Learned estimates of DFT results for possibly hypothetical materials:

When MgAl2SiO6 in Cmc2_1 is calculated with ML-r2SCAN, the modulus of rigidity (G) is 88 GPa.

When UCu2Pd5Pt6Au6 in Cm is calculated with ML-r2SCAN, the modulus of rigidity (G) is 41.7 GPa.

We ran ML-r2SCAN on SrPd4Zn in P6/mmm and found that its modulus of rigidity (G) is 41.5 GPa.

We ran ML-r2SCAN+rVV10 on NaC3 in P-3m1 and found that its modulus of rigidity (G) is 58 GPa.

When ThSe2 in P4/nmm is calculated with ML-r2SCAN, the modulus of rigidity (G) is 36.7 GPa.

We ran ML-r2SCAN on SmBi11O12(GeO3)6 in P1 and found that its modulus of rigidity (G) is 35.1 GPa.

When La3Sr7Ir4 in C2/m is calculated with ML-PBEsol, the modulus of rigidity (G) is 15.1 GPa.

We ran ML-r2SCAN on FeCu4 in R-3m and found that its modulus of rigidity (G) is 57 GPa.

When RbZrMo2 in R-3m is calculated with ML-r2SCAN, the modulus of rigidity (G) is 18.9 GPa.

We ran ML-r2SCAN on La17Tl4Ge9N33 in F-43m and found that its modulus of rigidity (G) is 54 GPa.

We ran ML-r2SCAN+rVV10 on Cs3Rb3Na2Pa4Te12 in C2/c and found that its modulus of rigidity (G) is 11.5 GPa.

We ran ML-r2SCAN on MgRu2Pt4 in R-3m and found that its modulus of rigidity (G) is 101 GPa.